Machine-learning estimates, not calculations

| formula | theory | remark | W<sub>sep</sub> [J/m²] |
|---|---|---|---|
| PtCoO<sub>2</sub> (11-20) with an IrGe<sub>4</sub> (10-11) overlayer | estimated r²SCAN+rVV10 | - | 2.37 |
| Si<sub>2</sub>N<sub>2</sub>O (110) with a BiAlO<sub>3</sub> (11-20) overlayer | estimated r²SCAN+rVV10 | - | 2.05 |
| TiSi (110) with a Ni<sub>2</sub>Ge (100) overlayer | estimated r²SCAN+rVV10 | - | 3.09 |
| La<sub>2</sub>O<sub>2</sub>S (0001) with a trigonal La<sub>2</sub>O<sub>3</sub> (01-11) overlayer | estimated r²SCAN+rVV10 | - | 1.48 |
| cubic GaN (100) with a TaNi<sub>2</sub> (001) overlayer | estimated r²SCAN+rVV10 | this method failed a lab check: work of separation | 5.74 |
| VN (110) with a Na (110) overlayer | estimated r²SCAN+rVV10 | this method has passed no lab check, and failed one on pairs that react | 1.51 |
| RbHoS<sub>2</sub> (0001) with a MgAg (111) overlayer | estimated r²SCAN+rVV10 | this method failed a lab check: work of separation | 0.33 |
| C2/m TiO(20-1) on R-3m RbTmO2(0001) | estimated r²SCAN+rVV10 | this method failed a lab check: work of separation | 0.35 |
| Im-3m W(111) on Pmn21 Ag3AsS4(010) | estimated r²SCAN+rVV10 | this method failed a lab check: work of separation | 3.12 |
| Sr<sub>3</sub>SnO (100) with a Ti<sub>2</sub>GaC (0001) overlayer | estimated r²SCAN+rVV10 | - | 2.14 |
| BiNbO<sub>4</sub> (100) with a NbIr (101) overlayer | estimated r²SCAN+rVV10 | this method failed a lab check: work of separation | 2.49 |
| Ba<sub>2</sub>SnO<sub>4</sub> (001) with a Cs<sub>2</sub>HgO<sub>2</sub> (001) overlayer | estimated r²SCAN+rVV10 | - | 0.53 |
| LaScO<sub>3</sub> (001) with a TiAl (101) overlayer | estimated r²SCAN+rVV10 | this method failed a lab check: a work of adhesion's change between two substrates | 1.73 |
| Pnma PtSi(100) on Fm-3m PbSe(111) | estimated r²SCAN+rVV10 | this method failed a lab check: work of separation | 0.95 |
| SrZnF<sub>4</sub> (001) with a BiOBr (001) overlayer | estimated r²SCAN+rVV10 | - | 0.46 |
| TiPtSn (110) with a LaCd (110) overlayer | estimated r²SCAN+rVV10 | this method failed a lab check: work of separation | 2.46 |
| YSi (010) with a Ni<sub>3</sub>Si (111) overlayer | estimated r²SCAN+rVV10 | - | 2.77 |
| LaSe (100) with a Mo<sub>2</sub>N (001) overlayer | estimated r²SCAN+rVV10 | - | 1.89 |
| Ga (001) with a Cr<sub>3</sub>C (010) overlayer | estimated r²SCAN+rVV10 | - | 3.94 |
| BeAl<sub>2</sub>O<sub>4</sub> (010) with a TeO<sub>2</sub> (101) overlayer | estimated r²SCAN+rVV10 | - | 1.11 |
| CuBSe<sub>2</sub> (103) with a MoC (11-20) overlayer | estimated r²SCAN+rVV10 | this method failed a lab check: work of separation | 2.13 |
| CoSi (110) with a ThTe (110) overlayer | estimated r²SCAN+rVV10 | - | 2.37 |
| δ-NbN (100) with a CuAu (101) overlayer | estimated r²SCAN+rVV10 | - | 1.89 |
| Ru (10-10) with a TiIr<sub>3</sub> (110) overlayer | estimated r²SCAN+rVV10 | - | 5.1 |
| SiO<sub>2</sub> (100) (I-42d) with a LaVO<sub>4</sub> (001) overlayer | estimated r²SCAN+rVV10 | - | 1.87 |
| HfPdSn (100) with a TmTl (110) overlayer | estimated r²SCAN+rVV10 | this method failed a lab check: work of separation | 2.24 |
| PtSi (101) with a Cu (100) overlayer | estimated r²SCAN+rVV10 | - | 2.96 |
| Fm-3m Cu(110) on Fm-3m NdSe(100) | estimated r²SCAN+rVV10 | - | 1.72 |
| Fm-3m TaN(100) on R-3m NaHF2(11-20) | estimated r²SCAN+rVV10 | this method failed a lab check: work of separation | 0.63 |
| NaI (110) with a HgCdTe<sub>2</sub> (001) [zincblende (100)] overlayer | estimated r²SCAN+rVV10 | - | 0.26 |
| SmSF (001) with a Be (0001) overlayer | estimated r²SCAN+rVV10 | this method failed a lab check: work of separation | 1.12 |
| NiAl (110) with an AuZn (110) overlayer | estimated r²SCAN+rVV10 | - | 2.71 |